Q: What does ML-r2SCAN+rVV10 give for non-crystalline La0.89Ta0.11O0.873N0.491 (remark: a learned potential made the glass)?
A: The elastic modulus is 73 GPa.

Task: estimate the ML-r2SCAN meta-GGA result for a-Co85Zr5Fe5B5 (remark: a learned potential made the glass; the modulus is about 15% above a fully relaxed glass's).
Answer: elastic modulus 153 GPa

Q: What does ML-r2SCAN+rVV10 give for non-crystalline W0.76Y0.24O2.409N0.154 (remark: a learned potential made the glass)?
A: The elastic modulus is 49.0 GPa.

Q: What does ML-r2SCAN+rVV10 give for non-crystalline 58.7HfO2·32.6ZrO2·8.7Y2O3 (remark: a learned potential made the glass)?
A: The elastic modulus is 141 GPa.

Task: estimate the ML-r2SCAN+rVV10 result for amorphous Si78Al10B8La4 oxide (remark: a learned potential made the glass).
Answer: elastic modulus 63 GPa

Q: What does ML-r2SCAN+rVV10 give for non-crystalline 86.7SiO2·11.2TiO2·2Al2O3 (remark: a learned potential made the glass)?
A: The elastic modulus is 65 GPa.

Q: What does ML-r2SCAN+rVV10 give for non-crystalline Hf0.86Sc0.14O0.772N0.772 (remark: a learned potential made the glass)?
A: The elastic modulus is 163 GPa.

Q: What does ML-r2SCAN+rVV10 give for non-crystalline 63.9HfO2·11.8P2O5·17.8TeO2·6.5Ga2O3 (remark: a learned potential made the glass)?
A: The elastic modulus is 89 GPa.

Task: estimate the ML-r2SCAN meta-GGA result for a-Fe78Co11B7P4 (remark: a learned potential made the glass; the modulus is about 15% above a fully relaxed glass's).
Answer: elastic modulus 152 GPa

Task: estimate the ML-r2SCAN+rVV10 result for non-crystalline 42.5ZrO2·35.8ZnO·11.7Al2O3·10.1GeO2 (remark: a learned potential made the glass).
Answer: elastic modulus 119 GPa

Task: estimate the ML-r2SCAN+rVV10 result for amorphous In56Sn34Si10 oxide (remark: a learned potential made the glass).
Answer: elastic modulus 109 GPa

Q: What does ML-r2SCAN meta-GGA give for a-Ti55Al36B9 (remark: a learned potential made the glass; the modulus is about 15% above a fully relaxed glass's)?
A: The elastic modulus is 126 GPa.

Task: estimate the ML-r2SCAN+rVV10 result for non-crystalline Nb42Te58 (remark: a learned potential made the glass).
Answer: elastic modulus 40.7 GPa

Q: What does ML-r2SCAN+rVV10 give for non-crystalline Ge22Te68Se10 (remark: a learned potential made the glass)?
A: The elastic modulus is 19.0 GPa.

Q: What does ML-r2SCAN+rVV10 give for non-crystalline K6Sb52S42 (remark: a learned potential made the glass)?
A: The elastic modulus is 22.8 GPa.

Task: estimate the ML-r2SCAN+rVV10 result for non-crystalline 85.1ZnO·14.9Na2O (remark: a learned potential made the glass).
Answer: elastic modulus 68 GPa

Task: estimate the ML-r2SCAN+rVV10 result for non-crystalline 56.8ZnO·29.5SiO2·8.5Al2O3·5.1In2O3 (remark: a learned potential made the glass).
Answer: elastic modulus 91 GPa

Q: What does ML-r2SCAN+rVV10 give for non-crystalline Mo59B41 (density 1.807 g/cm³) (remark: a learned potential made the glass)?
A: The elastic modulus is 230 GPa.

Q: What does ML-r2SCAN+rVV10 give for non-crystalline 86.9Ta2O5·13.1HfO2 (remark: a learned potential made the glass)?
A: The elastic modulus is 95 GPa.

Q: What does ML-r2SCAN meta-GGA give for amorphous Co52Fe26Ti15Al7 (remark: a learned potential made the glass; the modulus is about 15% above a fully relaxed glass's)?
A: The elastic modulus is 149 GPa.

Q: What does ML-r2SCAN+rVV10 give for non-crystalline Hf33C47H20 (density 2.448 g/cm³) (remark: a learned potential made the glass)?
A: The elastic modulus is 224 GPa.

Q: What does ML-r2SCAN+rVV10 give for non-crystalline 52.7Ta2O5·32.1HfO2·15.3SiO2 (remark: a learned potential made the glass)?
A: The elastic modulus is 95 GPa.

Q: What does ML-r2SCAN+rVV10 give for amorphous Hf52La37Si11 oxide (remark: a learned potential made the glass)?
A: The elastic modulus is 106 GPa.

Task: estimate the ML-r2SCAN+rVV10 result for non-crystalline Si0.6La0.31Ca0.09O1.233N0.348 (remark: a learned potential made the glass).
Answer: elastic modulus 90 GPa

Q: What does ML-r2SCAN+rVV10 give for non-crystalline 68La2O3·24Sc2O3·8Ta2O5 (remark: a learned potential made the glass)?
A: The elastic modulus is 90 GPa.

Task: estimate the ML-r2SCAN+rVV10 result for amorphous Al30S53Te17 (remark: a learned potential made the glass).
Answer: elastic modulus 33.7 GPa

Q: What does ML-r2SCAN+rVV10 give for amorphous Si65Al15B13Nb7 oxide (remark: a learned potential made the glass)?
A: The elastic modulus is 60 GPa.

Task: estimate the ML-r2SCAN+rVV10 result for non-crystalline Si51C26H23 (at.%, density 1.954 g/cm³) (remark: a learned potential made the glass).
Answer: elastic modulus 84 GPa

Q: What does ML-r2SCAN+rVV10 give for non-crystalline 57SiO2·43HfO2 (remark: a learned potential made the glass)?
A: The elastic modulus is 83 GPa.

Task: estimate the ML-r2SCAN+rVV10 result for amorphous Al51Y23Hf16Ni10 oxide (remark: a learned potential made the glass).
Answer: elastic modulus 134 GPa

Task: estimate the ML-r2SCAN+rVV10 result for non-crystalline Ta53B19N28 (density 2.064 g/cm³) (remark: a learned potential made the glass).
Answer: elastic modulus 238 GPa

Q: What does ML-r2SCAN+rVV10 give for amorphous Y71Mo27Nb2 oxide (remark: a learned potential made the glass)?
A: The elastic modulus is 96 GPa.